Estimates, from a fitted model

ML-estimated Young's modulus [GPa]:
Mg3Sb1.5Bi0.49Te0.0025S0.0075 = 38.5
AlFe1.84Ni0.16Ga2 = 164
ZnBe12 = 281
Ti0.43Zr0.57C = 419
Cs4Ba6Fe6Se2O23 = 58
Sr3Mn2SbAs5 = 70
Cr2V2Ag3N = 161
NbSF3 = 44.2
AlCu0.95Tl0.05S2 = 90
Sc2Si = 143
Ta1.58Ti6.42Cl0.02 = 88
Pt3.26Rh0.74 = 197
Zr0.25Ti0.75N0.94 = 433
HfZrTiN = 207
KEu0.02Yb0.98Se2 = 55
Ti6InC4O = 299
LuCo5 = 162
Ga2Si = 95
Ga12La = 91
Er2Lu2Al2Si6Te21 = 38.7
LiNi2Ge = 126
Hf0.92Nb0.08Ge2 = 193
Ni0.43Cu0.57 = 172
Ti1.6Pd1.4 = 115